All results below come from a machine-learned surrogate that estimates what the named method would give; none is a calculation or measurement. Some random noise has been added.

Evaluating the interfacial segregation energy (energy at the preferred interface site, taking the semiconductor interior as zero) for interstitial Ag at the buried interface of amorphous Sc0.6La0.4O1.5-covered Si(001) (remark: an idealized interface; a learned potential made the glass) with surrogate r2SCAN gives -1.4 eV.
We report the surrogate r2SCAN dopant segregation energy for an interface between Ti3Ir (relaxed from COD 1537950) and Si(110) containing In at a site normally held by Si (remark: an idealized interface) as -1.23 eV.
The surrogate r2SCAN number for the segregation energy (minimum dopant energy over interface sites minus its energy within the semiconductor) of a single S atom replacing Ge where La (fcc) meets Ge(111) (remark: an idealized interface) is -7.0 eV.
Surrogate r2SCAN | an interface between PtPb4 (relaxed from COD 1539051) and Ge(111) containing the Pd_i defect (remark: an idealized interface) | bulk-to-interface transfer energy (dopant energy at the best interface site minus that in the semiconductor) | -1.4 eV
Evaluating the minimum segregation energy (interface minus semiconductor interior, at the most favourable site) for one As atom in place of a host Si atom sitting between the NiGa (CsCl type) film and the Si(111) surface (remark: an idealized interface) with surrogate r2SCAN gives -0.5 eV.
For B at a site normally held by Si at the boundary between SiGe(001) and a film of Tl (remark: an idealized interface), surrogate r2SCAN gives the interface segregation energy (referenced to the dopant inside the semiconductor, negative if the best interface site attracts it) as -0.1 eV.
When Al occupying one Si site where ZrGe meets Si(001) (remark: an idealized interface) is treated with surrogate r2SCAN, the segregation energy is -1.7 eV.
In the case of an interface between Ti2Pd3 and SiGe(001) containing P at a site normally held by Si (remark: an idealized interface), the segregation energy from surrogate r2SCAN is -0.95 eV.
The interfacial segregation energy (energy at the preferred interface site, taking the semiconductor interior as zero) obtained with surrogate r2SCAN for substitutional Si on the Ge site in the interfacial region of Hf/Ge(001) (remark: an idealized interface) is -0.5 eV.
Result for substitutional B in the interfacial region of amorphous Dy0.9Si0.1O1.55/SiGe(001) (remark: an idealized interface; a learned potential made the glass), surrogate r2SCAN level, dopant segregation energy (best interface site relative to the semiconductor interior, negative if the interface is preferred): -0.2 eV.
The surrogate r2SCAN number for the segregation energy (best interface site versus semiconductor bulk, negative values favour pile-up) of an interface between amorphous Hf2La2O7 and Si(001) containing a substitutional Ga atom (remark: an idealized interface; a learned potential made the glass) is about 0.4 eV.
Checked the surrogate r2SCAN segregation energy (energy change on moving the dopant from inside the semiconductor to its most stable interface site) for substitutional As on the Si site sitting between the HfGe film and the Si(110) surface (remark: an idealized interface) and got -1.5 eV.
Within the surrogate r2SCAN approximation, the segregation energy for the Ag_i defect at the Si(110) face beneath a layer of YZn3 (relaxed from COD 2106397) (remark: an idealized interface) takes the value about -2.2 eV.
In surrogate r2SCAN, the interface segregation energy (referenced to the dopant inside the semiconductor, negative if the best interface site attracts it) associated with Al occupying one Si site at the interface of C49-TiSi2 on SiGe(110) (remark: an idealized interface) is -0.38 eV.
If surrogate r2SCAN is used for an interstitial Ni atom in the interfacial region of amorphous Zr0.8Sc0.2O1.9/Ge(001) (remark: an idealized interface; a learned potential made the glass), the resulting interfacial segregation energy (energy at the preferred interface site, taking the semiconductor interior as zero) is 0.5 eV.
If you need the energy of segregation (dopant at the optimal interface site minus dopant in the semiconductor) for Sn substituting for Si at an interface site in the HfNi2Si2 (relaxed from COD 1539240)/Si(001) stack (remark: an idealized interface), surrogate r2SCAN gives -0.1 eV.
